ML-r2SCAN meta-GGA gives ZnTe(110) covered by Nb a specific interface energy γ_i of 0.7 J m-2. ML-r²SCAN+rVV10 with HSE06 band edges predicts that Fm-3m Ar(111) on F-43m AlSb(110) has a VBM of Ar relative to AlSb of -6.0 eV. ML-r²SCAN+rVV10 gives amorphous Ge28S49As23 (remark: a learned potential made the glass) a formation energy per atom of -0.2 eV atom⁻¹. ML-r2SCAN meta-GGA gives a neutral Np vacancy in Na2NpF8 (sodium neptunium fluoride) (#139) (Np-rich chemical potentials) a ΔE_f of 16.0 eV. ML-r2SCAN meta-GGA predicts that Sn2Ir3Pt3 intermetallic (#47) has a bulk modulus K of 255 GPa. ML-r²SCAN+rVV10 gives RbCrP2O2Se5 (P1) an estimated bandgap of 1.5 eV. ML-r²SCAN+U gives Mg3FeSiGeO8 (#10) an electron effective mass of 0.5 m₀. ML-r²SCAN+rVV10 predicts that amorphous Al49Si25K14Mg12 oxide (remark: a learned potential made the glass) has a density ρ of 2.6 g cm⁻³. ML-r²SCAN with HSE06's shift gives amorphous Hf0.48Zr0.26Y0.26O1.87 (remark: a learned potential made the glass; this method failed a lab check) an estimated E_Tauc of 5.3 eV. ML-r2SCAN meta-GGA predicts that TaTe3 (tantalum telluride) (#63) has an enthalpy of formation of -0.3 eV atom⁻¹. ML-RPBE gives a (1 1 1) slab of MgHf2Co2 intermetallic (#127) a ΔE_OOH* (RPBE) of 1.8 eV. ML-r2SCAN meta-GGA predicts that Co2Ni(CN)6 (#162) (evaluated at temperature T = 300 K) has a monoisotopic lattice thermal conductivity of 4 W/(m K).